Machine-learning estimates, not calculations

GaN, carbon interstitial defect next to a copper interstitial defect (C_i–Cu_i) / ML-predicted HSE06 hybrid DFT / pairing energy for (C_i–Cu_i)^- formed from C_i^- + Cu_i^+ + e⁻ (> 0 is attractive): 1.76 eV
cubic Y2O3 [Ia-3, #206], nitrogen-for-oxygen substitution next to a sodium interstitial defect (N_O–Na_i) / surrogate HSE06 hybrid DFT / pairing energy for (N_O–Na_i)^5+ formed from N_O^4+ + Na_i^+ (> 0 is attractive): -0.86 eV